CdTiSnS$_{4}$Br$_{2}$(10$\bar{1}$6) surface (P3m1, trigonal) by ML-r²SCAN+rVV10 → surface formation energy 0.35 J m-2
Sr$_{2}$CuGaO$_{3}$S (P4/nmm, tetragonal), Y dopant on a Sr site by ML-r²SCAN with HSE06 band edges (remark: further charges may be stable) → donor level (0/+1) above E$_{v}$ 2.01 eV
Co$_{81}$Hf$_{11}$B$_{8}$ amorphous alloy by ML-r2SCAN meta-GGA (remark: a learned potential made the glass) → mass per unit volume 9.86 g cm⁻³
Rh$_{2}$Ge$_{3}$O$_{9}$ (C2/c, monoclinic) by ML-HSE06 hybrid DFT → clamped-ion dielectric permittivity ε(∞) 5.10